{"formula": "Sr4FeNbO8", "sg": "R32", "xc": "ML-HSE06 hybrid DFT", "estimated energy gap [eV]": 3.66}
{"formula": "FeRh2(PO4)3", "sg": "C2", "case": "at 300 K", "xc": "ML-r²SCAN+U", "k_L (no isotope scattering) [W/m-K]": 4.1}
{"formula": "CaCoSiN", "sg": "P4/nmm", "case": "neutral V_N defect, at the N-rich extreme", "xc": "ML-r2SCAN meta-GGA", "defect formation enthalpy ΔH_f [eV]": 2.75}
{"formula": "orthorhombic Mo2C (010) deposited on monoclinic MgMoO4 (110)", "xc": "ML-r²SCAN+rVV10", "remark": "this method failed a lab check", "work of separation per unit area [J m-2]": 1.66}
{"formula": "Zr2HfC3", "sg": "I422", "xc": "ML-r2SCAN meta-GGA", "intraband plasma energy at the r2SCAN level [eV]": 2.96}
{"formula": "a-Si26.4Y11.3O47.3N14.9", "xc": "ML-r2SCAN meta-GGA", "remark": "a learned potential made the glass", "static relative permittivity": 9.4}
{"formula": "cubic LuS (100)/cubic YNiBi (100) Schottky contact", "xc": "ML-r²SCAN+rVV10 with HSE06 band edges", "remark": "this method failed a lab check", "electron injection barrier [eV]": 0.10}
{"formula": "SrBr2·2H2O", "sg": "C2/c", "xc": "ML-r²SCAN+rVV10", "remark": "without LO-TO splitting", "top zone-centre optical mode [cm^-1]": 3732}
{"formula": "Mg(NbO3)2", "sg": "Pa-3", "case": "(110) surface, from the bulk band edges", "xc": "ML-r2SCAN meta-GGA", "ionization energy [eV]": 8.27}
{"formula": "bismuth triborate (BiB3O6)", "sg": "P2_1/c", "xc": "ML-r2SCAN meta-GGA", "static dielectric constant κ": 16.9}
{"formula": "Cs2K4Ti3Se9", "sg": "R-3m", "xc": "ML-r2SCAN meta-GGA", "remark": "without LO-TO splitting", "top zone-centre optical mode [cm^-1]": 385}
{"formula": "RbZnAlF6", "sg": "P312", "xc": "ML-HSE06 hybrid DFT", "estimated energy gap [eV]": 7.87}
{"formula": "largely disordered PdTi on amorphous Al2O3 with 7 O/nm² between them", "xc": "ML-r2SCAN meta-GGA", "remark": "a learned potential made the glass; this method failed a lab check", "effective work function (EWF) [eV]": 4.29}
{"formula": "LaAg6In2", "sg": "P4/mmm", "xc": "ML-r2SCAN meta-GGA", "modulus of rigidity (G) [GPa]": 21.0}
{"formula": "silicon diarsenide (SiAs2)", "sg": "Pnma", "case": "B_Si defect", "xc": "an ML model of the study of a defect (r²SCAN, against HSE06's band edges)", "remark": "further charges may be stable", "defect formation enthalpy at mid-gap E_F under the growth conditions most favourable to the defect [eV]": 0.70}
{"formula": "Er5In2Sb2", "sg": "Cmce", "xc": "ML-r2SCAN meta-GGA", "incompressibility [GPa]": 65}
{"formula": "Cs2C14Sn3", "sg": "P1", "xc": "ML-r2SCAN meta-GGA", "heat of formation [eV per atom]": -0.07}
{"formula": "amorphous germanium-antimony-selenium (2 at.% Ge, 18 at.% Sb and 80 at.% Se)", "xc": "ML-r²SCAN with HSE06's shift", "remark": "a learned potential made the glass; this method failed a lab check", "estimated optical gap E_opt from Tauc extrapolation [eV]": 1.27}
{"formula": "calcium orthovanadate (Ca3V2O8)", "sg": "Cmce", "xc": "ML-r2SCAN meta-GGA", "static dielectric constant κ": 10.6}
{"formula": "BaLa2Fe2O7", "sg": "I4/mmm", "case": "Fe migration by the vacancy mechanism, charge: 2, path: the easiest", "xc": "ML-HSE06 on a learned potential's paths", "migration energy ΔE_m [eV]": 1.97}
{"formula": "Nb2In4W4O17", "sg": "Imm2", "xc": "ML-r²SCAN+rVV10", "estimated energy gap [eV]": 0.00}
{"formula": "Mn4Co4NiSn4Pt3", "sg": "C2", "xc": "ML-r2SCAN meta-GGA", "heat of formation [eV per atom]": -0.30}
{"formula": "CdS (0001) covered by Ni2B", "xc": "ML-r2SCAN meta-GGA", "interface energy [J m-2]": 1.42}
{"formula": "BaYSn", "sg": "I4/mmm", "xc": "ML-r2SCAN meta-GGA", "incompressibility [GPa]": 34.0}
{"formula": "C10H9NO3", "sg": "P-1", "xc": "ML-r²SCAN+rVV10", "modulus of rigidity (G) [GPa]": 6.2}
{"formula": "Sr2Ta3AlGa4Rh5", "sg": "Fmmm", "case": "Ga and Rh on each other's sites, charge: 0", "xc": "ML-r2SCAN meta-GGA", "formation energy of a close antisite pair [eV]": 0.86}
{"formula": "ScZrRh2SbTe", "sg": "P-4m2", "xc": "ML-r²SCAN+rVV10", "heat of formation [eV per atom]": -1.15}
{"formula": "Rh2ZrGa", "sg": "P2_1/m", "xc": "ML-HSE06 hybrid DFT", "estimated energy gap [eV]": 0.00}
{"formula": "Y3RhC4(111) surface", "sg": "C2/m", "xc": "ML-r²SCAN+rVV10", "work function φ [eV]": 3.04}
{"formula": "amorphous In27Lu16Te57", "xc": "ML-r²SCAN with HSE06's shift", "remark": "a learned potential made the glass; this method failed a lab check", "estimated optical gap E_opt from Tauc extrapolation [eV]": 1.22}
{"formula": "La3Ag2Sn", "sg": "Cmmm", "case": "La vacancy hopping, path: the easiest", "xc": "ML-r²SCAN on a learned potential's paths", "migration energy ΔE_m [eV]": 0.50}
{"formula": "KTaO3/KTa0.25Nb0.75O3 on SrTiO3(001)", "xc": "an ML model of a dielectric-dependent hybrid + spin-orbit coupling", "remark": "this method failed a lab check", "CBO (second layer − the first layer) [eV]": -0.61}